Neural-network predictions for real and hypothetical materials (not first-principles results):

With an ML model of the study of a defect (r2SCAN+rVV10, against HSE06's band edges), we obtain for interstitial H in Cu2HgSiTe2Se2 (C2) (remark: further charges may be stable) a defect's formation energy in mid-gap, under the growth that favours it of 1.63 eV.
With ML-r2SCAN+U, we obtain for monoclinic Ca2 Mn1 O7 Si2 (C2/c, monoclinic) a mean electron mass of 0.49 electron masses.
Calculations on Hf3Mg2N (Immm) with ML-r2SCAN meta-GGA yield a resistivity at 300 K of 41.4 μΩ cm.
With ML-r2SCAN meta-GGA, we obtain for a (001)-oriented surface of monoclinic O8 Sc3 Sr3 (C2/m, monoclinic) a work function of 4.36 eV.
Calculations on PbCl2(100) (Pnma) with a LiH(100) (Fm-3m) overlayer, coincidence cell 2 with ML-r2SCAN+rVV10 with HSE06 band edges yield a valence offset (film less substrate) of 2.97 eV.
With ML-r2SCAN meta-GGA, we obtain for monoclinic K2 Np1 O4 (C2/m, monoclinic) a predicted band gap of 1.45 eV.
With ML-r2SCAN meta-GGA, we obtain for a (151)-oriented surface of orthorhombic Nb3 Ru1 V2 (Cmmm, orthorhombic) a work function of 4.19 eV.
With ML-r2SCAN meta-GGA, we obtain for amorphous As35Mg30Ta24Sc11 oxide (remark: a learned potential made the glass) a predicted gap with tail states of 3.73 eV.
With ML-r2SCAN meta-GGA, we obtain for a (001)-oriented surface of orthorhombic Cr1 Fe1 O1 V1 (Pmm2, orthorhombic) a surface energy of 1.59 J/m².
Calculations on tetragonal Mo4 N3 O3 Sc2 (I-42m, tetragonal) with ML-DFT (PBEsol) yield a resistivity at 300 K of 45.0 μΩ cm.
Calculations on orthorhombic Co2 Ga6 Ru1 (Cmcm, orthorhombic) with ML-r2SCAN, quasi-harmonic to first order yield a mean linear thermal expansion at 300 K by r2SCAN of 12.5 10⁻⁶/K.
With ML-r2SCAN meta-GGA, we obtain for amorphous Fe40N29Mo22W9 (remark: a learned potential made the glass; the modulus is about 15% above a fully relaxed glass's) a Young's modulus of 168 GPa.
With ML-RPBE, we obtain for a (001)-oriented surface of monoclinic P1 Pt8 Te7 (Cm, monoclinic) an adsorption energy of H by RPBE of -0.12 eV.
With ML-r2SCAN meta-GGA, we obtain for KSmPdO3 (C2/m) (at 300 K) an isotopically pure lattice thermal conductivity of 4.0 W/(m K).
Calculations on amorphous Ta19Ba7.5Al7.5O66.1 with ML-r2SCAN meta-GGA (remark: a learned potential made the glass) yield a static dielectric constant of 14.3.
Calculations on triclinic C10H24CuN4O14 (P-1, triclinic) with ML-HSE06 hybrid DFT yield a predicted band gap of 4.10 eV.
With ML-r2SCAN meta-GGA, we obtain for an amorphous SiO2/HfO2 gate stack with 75% Th–25% Gd oxide dipole layer (remark: a learned potential made the glass; this method failed a lab check; the HfO2 is largely crystalline) a threshold shift of -0.398 V.
Calculations on a TiCu2Al/GaN(000-1) stack with ML-r2SCAN meta-GGA yield an interface energy of 0.63 J/m².
With ML-r2SCAN meta-GGA, we obtain for monoclinic Cu1 P1 Se1 (Cm, monoclinic) an energy of formation of -0.14 eV per atom.
Calculations on a neutral Mn vacancy in CrMn3Ge (Cm) (Mn-rich) with ML-r2SCAN meta-GGA yield a defect formation energy of 0.79 eV.
Calculations on the Ag(100)–monolayer MoSe2 interface with ML-r2SCAN+rVV10 with HSE06 band edges (remark: this method failed a lab check) yield an electron barrier of 0.53 eV.
Calculations on orthorhombic Hf1 Mg2 Se4 (Cmmm, orthorhombic) with ML-r2SCAN+rVV10 (remark: without LO-TO splitting) yield a top optical phonon of 281 cm⁻¹.
Calculations on orthorhombic N2 Na2 Si1 (Ibam, orthorhombic) with ML-r2SCAN meta-GGA yield a static permittivity of 9.1.
With ML-r2SCAN+rVV10, we obtain for PdAuBi4 (F-43m) a plasma frequency of 5.05 eV.